Sr₄CaZr₃N₆ (space group Im3̄m) by ML-DFT-r2SCAN => Fermi-surface rms average of v_F 3.45 ×10⁵ m/s